Approximate values from a learned model for materials that may not exist:

Formula	Space group	Method	Remark	Result
GeLaNi2As4	Cmm2	ML-r²SCAN	-	estimated band gap Eg 0.00 eV
GaAs0.4375Sb0.5625/In0.5625Al0.4375As0.625P0.375 on ZnS0.25Te0.75(110)	-	ML-HSE06 + spin-orbit coupling	this method failed a lab check	conduction-band offset (second layer minus the first layer) 0.00 eV
MgZnSi2As4	I-42m	ML-HSE06	-	estimated band gap Eg 0.86 eV
amorphous SiO2/HfO2 with an oxide layer of 75% Li and 25% V	-	ML-r²SCAN	a learned potential made the glass; this method failed a lab check; the HfO2 is largely crystalline	threshold voltage shift -0.825 V
C-type Tm2O3(110) with a fcc Ni(110) overlayer	-	ML-r2SCAN+rVV10	this method failed a lab check	work of separation 2.28 J/m2
Cs4NaLi3O4	P-1	ML-r2SCAN+rVV10	-	G 11.4 GPa
In0.625Al0.375As0.9375P0.0625/In0.125Al0.0625Ga0.8125As heterostructure, (001) orientation, at the in-plane lattice constant of In0.375Al0.625As	-	ML-HSE06 + spin-orbit coupling	this method failed a lab check	conduction-band offset (second layer minus the first layer) -0.15 eV
Ti2Mo3ReSi12	C222	ML-r²SCAN	-	ΔHf -0.45 eV/atom